* cubic ZrOS: ML-r2SCAN (remark: without LO-TO splitting) ω<sub>max</sub>(Γ) 575 cm⁻¹